Surrogate-model predictions

According to ML-r²SCAN+rVV10, the hexagonal VB2(10-11)/cubic YSe(100) interface has a work of separation per unit area of 1.96 J/m^2.

At the ML-r²SCAN+rVV10 level, the zabuyelite-type Li2CO3(001)–Ba(110) interface (remark: this method failed a lab check: a work of adhesion's change between two substrates) shows an interface separation energy of 0.57 J/m^2.

According to ML-r²SCAN+rVV10, the orthorhombic ScAlO3(110)/hexagonal MoSe2(0001) interface has a work of separation per unit area of 0.34 J/m^2.

According to ML-r²SCAN+rVV10, P4/mmm CuAu(110) on Pnma PtSi(011) has a work of separation per unit area of 2.52 J/m^2.

According to ML-r²SCAN+rVV10, the cubic KF(100)/cubic ZnSe(100) interface has a work of separation per unit area of 0.44 J/m^2.

According to ML-r²SCAN+rVV10, I4/mmm VNi3(001) on Pnma SrNbO3(010) has a work of separation per unit area of 3.05 J/m^2.

According to ML-r²SCAN+rVV10, the hexagonal NbB2(10-11)/hexagonal YCu5(10-10) interface has a work of separation per unit area of 2.82 J/m^2.

At the ML-r²SCAN+rVV10 level, P213 PdGa(111) on Pm-3n Mo3Ge(100) shows a work of separation per unit area of 3.74 J/m^2.